Crystal, Space group, Functional, Elastic stiffness constant C44 [GPa]
La2Pd4Zn3Al, P-4m2, ML-r2SCAN meta-GGA, 24.6
LaRhP, I4_1md, ML-r2SCAN meta-GGA, 40.0
Tl2VOF4, C2/c, ML-r2SCAN+U, 13.7
Ti6GaSb2, P-62m, ML-r2SCAN meta-GGA, 72.5
Nb3CrSe8, R-3m, ML-r2SCAN+rVV10, 7.6
Th2AgGeSi2, Fmmm, ML-r2SCAN meta-GGA, 63.1
Yb3Au3Ga8, Immm, ML-r2SCAN meta-GGA, 47.2
Sc5GeS5, C2/m, ML-r2SCAN meta-GGA, 48.5
Li2TeO2, C2/m, ML-r2SCAN+rVV10, 21.6
LaPdAl2, Cmcm, ML-r2SCAN meta-GGA, 41.2
Ca2CdAs2, Ibam, ML-r2SCAN+rVV10, 23.9
La5CuGa4, P4/mmm, ML-r2SCAN meta-GGA, 33.4
K2Ba3As3, P-6m2, ML-r2SCAN+rVV10, 14.6
Nd3Tl2In7S12, Pnnm, ML-r2SCAN meta-GGA, 25.7
Ba3La2Ge4Se3S, P-1, ML-r2SCAN meta-GGA, 26.1
Zr8RhNi3, P4/mmm, ML-r2SCAN meta-GGA, 55.7